* RbVI3 [P-1], (010) surface, from the bulk band edges: ML-hybrid DFT (HSE06) ionization potential (IP) 5.59 eV
* Br9Te2Tl3 [P6_3/mmc], (10-11) facet, from the bulk band edges: ML-r2SCAN+rVV10 ionization potential (IP) 6.46 eV
* LiCrHfSe4 [P2/m], (100) surface, from the bulk band edges: ML-hybrid DFT (HSE06) ionization potential (IP) 5.25 eV
* actinium molybdenum oxide (AcMoO4) [Pbcn], (001) facet, from the bulk band edges: ML-r2SCAN+U ionization potential (IP) 4.59 eV
* NaPr2BiO6 [P21/c], (010) surface, from the bulk band edges: ML-DFT (r2SCAN) (remark: 4f levels left out) ionization potential (IP) 6.47 eV
* aluminum molybdenum selenide (AlMo4Se8) [F-43m], (111) facet, from the bulk band edges: ML-r2SCAN+rVV10 ionization potential (IP) 5.03 eV
* potassium cobalt oxide (K4CoO4) [P-1], (001) facet, from the bulk band edges: ML-hybrid DFT (HSE06) ionization potential (IP) 3.56 eV
* BaY2NiO5 [Pnma], (100) surface, from the bulk band edges: ML-DFT (r2SCAN) ionization potential (IP) 4.16 eV
* magnesium barium oxide (MgBa2O3) [Cmc2_1], (100) facet, from the bulk band edges: ML-DFT (r2SCAN) ionization potential (IP) 3.21 eV
* N3PTi [C2/c], (110) facet, from the bulk band edges: ML-DFT (r2SCAN) ionization potential (IP) 6.39 eV
* Rb2Li2GeO4 [P-1], (010) surface, from the bulk band edges: ML-hybrid DFT (HSE06) ionization potential (IP) 4.27 eV
* FeO (iron(II) oxide) [C2/m], (111) facet, from the bulk band edges: ML-hybrid DFT (HSE06) ionization potential (IP) 4.22 eV
* Mg4O25Ti5V4Zn3 [P-1], (112) facet, from the bulk band edges: ML-r2SCAN+U ionization potential (IP) 5.71 eV
* Cu12MoS16WZr2 [F-43m], (111) facet, from the bulk band edges: ML-hybrid DFT (HSE06) ionization potential (IP) 5.60 eV
* Sr7In3Ga3Cu3O19 [P21/c], (111) surface, from the bulk band edges: ML-DFT (r2SCAN) ionization potential (IP) 4.52 eV
* yttrium manganese oxide (Y4MnO8) [C2/m], (71-1) facet, from the bulk band edges: ML-hybrid DFT (HSE06) ionization potential (IP) 6.87 eV
* B2KO6Ta [Pmn2_1], (110) facet, from the bulk band edges: ML-hybrid DFT (HSE06) ionization potential (IP) 7.36 eV
* radium nickel tungsten oxide (Ra2NiWO6) [I4/m], (101) facet, from the bulk band edges: ML-hybrid DFT (HSE06) ionization potential (IP) 5.42 eV
* BeAs2O6 [C2], (51-1) surface, from the bulk band edges: ML-hybrid DFT (HSE06) ionization potential (IP) 10.55 eV
* LiPtAsS2 [P21], (100) surface, from the bulk band edges: ML-hybrid DFT (HSE06) ionization potential (IP) 5.85 eV
* potassium lithium aluminum oxide (KLi4AlO4) [P2_1/c], (10-1) facet, from the bulk band edges: ML-hybrid DFT (HSE06) ionization potential (IP) 5.10 eV
* Mg4Se3Te [Pmn2_1], (100) facet, from the bulk band edges: ML-r2SCAN+rVV10 ionization potential (IP) 6.39 eV
* aluminum protactinium titanium oxide (AlPaTiO6) [P-31c], (2-1-11) facet, from the bulk band edges: ML-DFT (r2SCAN) ionization potential (IP) 7.33 eV
* platinum gold oxide (PtAu2O5) [P2_1/m], (10-1) facet, from the bulk band edges: ML-DFT (r2SCAN) ionization potential (IP) 6.87 eV
* barium mercury cobalt oxide (Ba3HgCo2O6) [C2], (10-1) facet, from the bulk band edges: ML-r2SCAN+U ionization potential (IP) 3.80 eV
* Li2ZrO3 (lithium zirconate) [Cmc2_1], (110) facet, from the bulk band edges: ML-hybrid DFT (HSE06) ionization potential (IP) 6.83 eV
* manganese iron oxide (Mn2FeO5) [P2_1/m], (10-1) facet, from the bulk band edges: ML-r2SCAN+U ionization potential (IP) 6.00 eV
* Mn7O8(PO4) [I41/acd], (213) surface, from the bulk band edges: ML-hybrid DFT (HSE06) ionization potential (IP) 6.03 eV
* erbium yttrium oxide (ErYO3) [R-3c], (11-20) facet, from the bulk band edges: ML-r2SCAN+U (remark: 4f levels left out) ionization potential (IP) 5.96 eV
* Ca3P14Si8 [P2_1/c], (11-2) facet, from the bulk band edges: ML-DFT (r2SCAN) ionization potential (IP) 4.99 eV
* VS (vanadium monosulfide) [P6_3/mmc], (10-12) facet, from the bulk band edges: ML-DFT (r2SCAN) ionization potential (IP) 4.42 eV
* gadolinium titanium oxide (Gd4Ti3O12) [P-1], (010) facet, from the bulk band edges: ML-hybrid DFT (HSE06) ionization potential (IP) 6.84 eV